Output of a DFT surrogate for possibly hypothetical materials (not simulated directly):

ML-r2SCAN predicts that the (10-10) surface of Ag5V (P-62m) has a surface energy of 1.10 J/m2.